Estimates for ideal, clean interfaces

Formula	Theory	W_sep [J m-2]
P6/mmm MgB2(0001) on Pnma Ir2Si(001)	surrogate r²SCAN+rVV10	3.88